Learned estimates of DFT results for known or invented materials:

We ran ML-r2SCAN+rVV10 on SrZnF4(112) on top of Cu3TaSe4(100) (remark: this method failed a lab check) and found that its work of separation is 0.58 J/m².

We ran ML-r2SCAN+rVV10 on Sr3P4(110) on top of CuInSe2(110) (remark: this method failed a lab check) and found that its work of separation is 0.89 J/m².

We ran ML-r2SCAN+rVV10 on Pnma IrSi(011) on Fm-3m TiC(100) (remark: this method failed a lab check) and found that its work of separation is 2.55 J/m².

We ran ML-r2SCAN+rVV10 on ScNiBi(100) on top of Cu(110), coincidence cell 4 (remark: this method failed a lab check) and found that its work of separation is 2.50 J/m².

We ran ML-r2SCAN+rVV10 on NaCl(110) on top of Sb2S3(100) (remark: this method failed a lab check) and found that its work of separation is 0.24 J/m².

We ran ML-r2SCAN+rVV10 on TiSe2(0001) on top of AlAsO4(0001), coincidence cell 2 (remark: this method failed a lab check) and found that its work of separation is 0.28 J/m².

We ran ML-r2SCAN+rVV10 on P63/mmc Lu(10-11) on P4/mmm TiAlN2(001) [rock salt (100)] (remark: this method failed a lab check) and found that its work of separation is 2.55 J/m².

When Hf2S(0001) on top of Ca4Sb2O(001) is calculated with ML-r2SCAN+rVV10 (remark: this method failed a lab check), the work of separation is 1.53 J/m².